Estimates, from a fitted model

# ML-estimated compression modulus [gigapascals]; ML-estimated enthalpy of formation [eV per atom]
La1 O12 P4 Rb1 = 54 -2.79
Pd1 Y1 = 92 -0.86
Te3 Tl1 = 21.9 -0.12
Co4 La1 Sb12 = 92 -0.28
C3Ga2Mn3 = 152 -0.05
Ho2 Te3 = 43.8 -1.56
LuI12 = 8.3 -0.46
Cr1 In1 S3 = 64 -0.82
Ba1 Co2 Ga9 = 76 -0.33
CrTe0.92Sb0.08 = 51 -0.36
Cl8 Nb4 O9 = 26.4 -1.88
Ba1 H9 Mn1 = 27.2 -0.18
Ta0.7Fe0.3 = 223 -0.08
Ga2 O8 Pb1 Si2 = 74 -2.50
Mn0.03Cr2.97Si = 179 -0.29
C1 Sn2 = 88 0.50
Al1 Te1 = 27.9 -0.52
Ga2Pd0.9Ba0.1Cl8 = 11.4 -1.23
MnGa3 = 86 -0.17
N3O = 8.1 0.37
NaAgW = 69 0.25
Ca3 Ga2 Ge3 S12 = 47.0 -1.18
S1 Se1 Y1 = 69 -1.91
As1 Pt3 = 213 -0.24
K4 Si9 = 28.6 -0.12
LiAg3(GdO3)2 = 98 -1.96
Ba1 F3 Na1 = 55 -3.71
Cs2 Hg2 Ni3 S4 Se2 = 29.2 -0.66
O5 Ru1 Sr1 Ti1 = 119 -2.57
Ni2Mo3C0.41N0.59 = 341 -0.18
Co3 Sn7 = 110 -0.11
ordered Sr0.5Ca0.5CS3 = 35.6 -1.02